These calculated values have been blurred a little, so none is exact.

For He migration by the interstitial mechanism in TaN (P-6m2, WC-type), the upper limit on E_mig for 3D diffusion expected from approximate r2SCAN meta-GGA is about 2.37 eV.
The approximate r2SCAN meta-GGA number for the highest transition state energy for dopant hopping of migration of the Zr_Al–v_Al pair in aluminium (Fm-3m, cubic, fcc) is about 1.40 eV.
The predicted dopant energy at the interface relative to that in bulk In0.5Ga0.5As for As- or P-site Se at the In0.5Ga0.5As-on-InP(001) interface (1.43×10¹⁴ per cm²), using approximate HSE06 hybrid DFT, is about 0.0 eV.
According to approximate HSE06+SOC, the CBM of Ge relative to Si0.375Ge0.625 for the Si0.375Ge0.625/Ge interface, pseudomorphic on Si(001) equals 0.01 eV.
Note that the approximate HSE06 hybrid DFT metastable (+1/0) level's depth below the conduction band minimum for the complex formed by a substitutional Ti impurity at the Ga site and interstitial O in β-gallium sesquioxide (C2/m, monoclinic) is 1.08 eV.
Based on approximate HSE06 hybrid DFT, the (+7/+5) level relative to the valence band maximum for C on O's site next to interstitial H in alpha-Al2O3 (R-3c) (remark: C_O–H_i(+7) may not be converged; C_O–H_i(+5) may not be converged; the host may rearrange around C_O–H_i(+5)) is estimated at 0.21 eV.
